Approximate values from a learned model

With ML-DFT-r2SCAN, we obtain for La4RuIn [Pmmm] a predicted energy gap of 0.0 eV.
Calculations on Ga–Sn–S glass (25 at.% Ga, 7 at.% Sn and 68 at.% S) with ML-r2SCAN with HSE06's shift (remark: a learned potential made the glass; this method failed a lab check) yield a predicted optical band gap (Tauc) of 1.8 eV.
Calculations on La3Zn4Si2 [C2/m] with ML-DFT-HSE06 yield a predicted energy gap of 0.0 eV.
Calculations on Si–As–Te glass (27 at.% Si, 37 at.% As and 36 at.% Te) with ML-r2SCAN+D3 (remark: a learned potential made the glass) yield a form. energy of 0.1 eV/atom.
Calculations on Si-Y-Al-O-N glass (cation ratio Si:Y:Al = 57:41:2, N/(N+O) = 0.56) with ML-r2SCAN+rVV10 (remark: a learned potential made the glass) yield an energy of formation from the elements of -2.3 eV/atom.
With ML-DFT-HSE06, we obtain for monoclinic potassium tetraiodozincate [P2₁/m, #11] a predicted energy gap of 4.1 eV.
Calculations on monoclinic Ga₂ZrO₅ [P2₁/c, #14] with ML-DFT-r2SCAN yield a low-frequency dielectric constant of 17.
With ML-r2SCAN+rVV10, we obtain for Ge₀.₅₉Zn₀.₄₁Ox glass (remark: a learned potential made the glass) a Young's modulus of elasticity of 72 GPa.
With ML-DD-RSH-CAM, we obtain for magnesium-site strontium (SrMg) in rhombohedral magnesium metasilicate [R-3, #148] (remark: further charges may be stable) a trap level E_t − E_v (0/−) of 8.8 eV.
Calculations on Na on Zn's site in CaZn(CO3)2 [R-3] with ML-r2SCAN with HSE06 band edges (remark: further charges may be stable) yield a trap level E_t − E_v (0/−) of 1.4 eV.
With ML-HSE06 + spin-orbit coupling, we obtain for the In₀.₉₃₇₅Al₀.₀₆₂₅As–Al₀.₁₂₅Ga₀.₈₇₅As₀.₅₆₂₅Sb₀.₄₃₇₅ heterointerface on Si₀.₁₈₇₅Ge₀.₈₁₂₅(001) (remark: this method failed a lab check) a valence-band offset (In₀.₉₃₇₅Al₀.₀₆₂₅As minus Al₀.₁₂₅Ga₀.₈₇₅As₀.₅₆₂₅Sb₀.₄₃₇₅) of -0.2 eV.
With ML-r2SCAN+rVV10, we obtain for orthorhombic NaLi₅MgTe₄ [Cmcm, #63] an average lattice thermal conductivity κ_L at 300 K without isotope scattering (Boltzmann transport equation, r2SCAN) of 1.4 W/m·K.
Calculations on the (10-10) face of hexagonal Ni₃Mo₅N₈ [P6₃/mmc, #194] with ML-DFT-r2SCAN yield a surface energy σ of 2.5 J/m^2.
Calculations on a tellurium vacancy (VTe) in trigonal KAsTeO₆ [P312, #149] (at the defect's most favorable μ limit) with ML-r2SCAN with HSE06 band edges (remark: further charges may be stable) yield an energy of defect formation with the Fermi level at the gap centre of 7.9 eV.
Calculations on tetragonal ZrTiN₂ [P4/mmm, #123] with ML-DFT-r2SCAN yield an orientation-averaged linear expansion coefficient α(300 K) of 8 10⁻⁶/K.
With ML-DFT-r2SCAN, we obtain for the (010) face of tetragonal GdB₂C [P4₂/mbc, #135] a surface energy σ of 1.9 J/m^2.